Machine-learning estimates, not calculations

4H-SiC, complex of a tin atom occupying a silicon site and a chromium atom at an interstitial site
functional: estimated HSE06
stabilization energy of the pair in Sn_Si(0) + Cr_i(+2) → Sn_Si–Cr_i(+2): 0.09 eV

zinc-blende GaAs in F-43m, substitutional selenium on the arsenic sublattice next to a vacant gallium site
functional: estimated HSE06
binding energy (positive if they attract) (Se_As(+1) + v_Ga(-3) → Se_As–v_Ga(-2)): 1.41 eV

θ-Al2O3, complex of carbon on the oxygen site and a Si_Al substitution
functional: ML-HSE06
energy released by the reaction C_O(+3) + Si_Al(+1) → C_O–Si_Al(+4): -1.37 eV

cubic Y2O3, first-neighbour pair formed by one K atom in an interstitial position and Si at a site normally held by O
functional: estimated HSE06
remark: shallow levels aren't counted
E(+3/+1) − E_VBM: 2.63 eV

bixbyite In2O3, Be_In-Mn_In complex
functional: surrogate HSE06
binding energy (positive if they attract) (Fermi level at the host's own trapped hole's level): -0.1 eV

monoclinic HfO2, Ti_Hf-Cu_i complex
functional: ML-predicted HSE06
remark: shallow levels aren't counted
position of the +3/+2 level above the VBM: 0.71 eV

zinc-blende AlAs, Cl_As-V_As pair, q = +3
functional: ML-estimated HSE06
diffusion barrier: 2.42 eV

HfSiO4 in I41/amd, Mg_Hf-Sc_Hf complex
functional: ML-HSE06
remark: shallow levels aren't counted
E(+1/0) − E_VBM: 0.22 eV